Surrogate-model predictions

| Formula | Method | Remark | Result |
|---|---|---|---|
| trigonal TiSe2(0001) grown on trigonal PtS2(0001) | ML-r2SCAN+rVV10 | this method failed a lab check: work of separation | separation work 0.36 J/m^2 |
| P-43m Cu3TaTe4(110) on Fd-3m Ge(110) | ML-r2SCAN+rVV10 | - | separation work 0.97 J/m^2 |
| Pm-3m Cu3Au(100) on P4/nmm TaMoN(001) | ML-r2SCAN+rVV10 | - | separation work 2.09 J/m^2 |
| hexagonal Mg(0001) grown on trigonal GaAsO4(0001) | ML-r2SCAN+rVV10 | this method failed a lab check: work of separation | separation work 2.88 J/m^2 |
| hexagonal PtSb(10-11) grown on SiC(100) (F-43m) | ML-r2SCAN+rVV10 | this method failed a lab check: work of separation | separation work 3.89 J/m^2 |
| tetragonal AgLaOS(001) grown on rhombohedral CsICl2(12-32) | ML-r2SCAN+rVV10 | - | separation work 0.79 J/m^2 |
| cubic RbF(100) grown on orthorhombic La3TaO7(001) | ML-r2SCAN+rVV10 | - | separation work 0.55 J/m^2 |
| Pnnm FeAs2(101) on Fm-3m SrS(100) | ML-r2SCAN+rVV10 | - | separation work 0.76 J/m^2 |
| I4/mcm Zr2Ni(101) on P63/mmc V2GaC(0001) | ML-r2SCAN+rVV10 | - | separation work 4.13 J/m^2 |
| hexagonal GaN(10-10) grown on orthorhombic YAlO3(110) | ML-r2SCAN+rVV10 | - | separation work 2.12 J/m^2 |
| hexagonal Ti(0001) grown on cubic PrH2(111) | ML-r2SCAN+rVV10 | - | separation work 2.4 J/m^2 |
| orthorhombic W2C(101) grown on rhombohedral MgAl2Se4(0001) | ML-r2SCAN+rVV10 | this method failed a lab check: work of separation | separation work 0.96 J/m^2 |
| tetragonal Fe2B(101) grown on tetragonal MnPd(001) | ML-r2SCAN+rVV10 | - | separation work 4.03 J/m^2 |
| tetragonal CaHI(001) grown on cubic MgS(100) | ML-r2SCAN+rVV10 | - | separation work 0.21 J/m^2 |
| cubic LuMg(110) grown on hexagonal V2AlC(0001) | ML-r2SCAN+rVV10 | - | separation work 3.33 J/m^2 |
| rhombohedral BiAlO3(11-20) grown on orthorhombic BaCu2Se2(001) | ML-r2SCAN+rVV10 | - | separation work 1.06 J/m^2 |
| tetragonal Mo5Si3(100) grown on cubic Cu(100) | ML-r2SCAN+rVV10 | - | separation work 3.77 J/m^2 |
| cubic TaC(100) grown on tetragonal ZrAl3(001) | ML-r2SCAN+rVV10 | - | separation work 2.12 J/m^2 |
| tetragonal NbPd3(001) grown on triclinic CaGe2O5(010) | ML-r2SCAN+rVV10 | this method failed a lab check: work of separation | separation work 2.29 J/m^2 |
| tetragonal MnIr(112) grown on cubic Co2FeAl(111) | ML-r2SCAN+rVV10 | - | separation work 4.35 J/m^2 |
| I4/mmm Bi2O2Se(112) on Fm-3m CdF2(111) | ML-r2SCAN+rVV10 | - | separation work 0.62 J/m^2 |
| hexagonal Pd2Si(11-21) grown on cubic Co(100) | ML-r2SCAN+rVV10 | - | separation work 3.82 J/m^2 |
| tungsten carbide-type MoC(10−10) with a TiN(001) overlayer | ML-r2SCAN+rVV10 | this method has passed no lab check, and failed one on pairs that react | ideal work of separation (W_sep) 2.3 J/m^2 |
| Fd-3m YIr2(110) on Pa-3 SrN2O6(110) | ML-r2SCAN+rVV10 | this method failed a lab check: work of separation | separation work 1.72 J/m^2 |